| Compound | Symmetry | Functional | Remark | Result |
|---|---|---|---|---|
| amorphous Ga16Se63S21 | - | ML-r²SCAN+rVV10 | a learned potential made the glass | Young's modulus 16.7 GPa |
| CsK2O6PrSb2 | P-3 | ML-r²SCAN+rVV10 | - | bulk modulus 38.0 GPa |